Machine-learning estimates, not calculations

cubic YZn(110) on an orthorhombic Ag₂SO₄(011) substrate
functional: estimated r2SCAN+rVV10
remark: this method failed a lab check: work of separation
work of separation: 2.61 J/m²

orthorhombic Nb₂B₃(010) on a tetragonal ZnF₂(110) substrate
functional: estimated r2SCAN+rVV10
remark: this method failed a lab check: work of separation
work of separation: 1.81 J/m²

TaN(10-10) [P-6m2] on a cubic CsBr(100) substrate
functional: estimated r2SCAN+rVV10
remark: this method failed a lab check: work of separation
work of separation: 0.25 J/m²

tetragonal HfSiS(001) on a cubic Co₂MnSi(111) substrate
functional: estimated r2SCAN+rVV10
work of separation: 1.71 J/m²